Machine-learning estimates, not calculations

surrogate hybrid DFT (HSE06) predicts that silicon incorporated on the hafnium sublattice next to lutetium incorporated on the hafnium sublattice in ferroelectric orthorhombic hafnium(IV) oxide (remark: shallow levels aren't counted) has a (2-/3-) triple acceptor level above the valence band of 5.21 eV.
ML-estimated hybrid DFT (HSE06) predicts that chlorine on a lattice site next to boron on a lattice site in germanium has an association energy (positive if bound) for E_F at midgap of 0.52 eV.
ML-estimated hybrid DFT (HSE06) gives interstitial sodium next to phosphorus on a lattice site in elemental silicon an association energy (positive if bound) for neutral pair from neutral constituents of 0.07 eV.
surrogate hybrid DFT (HSE06) predicts that a nitrogen monovacancy next to sulfur incorporated on the nitrogen sublattice in gallium mononitride has an association energy (positive if bound) for neutral pair from neutral constituents of 1.04 eV.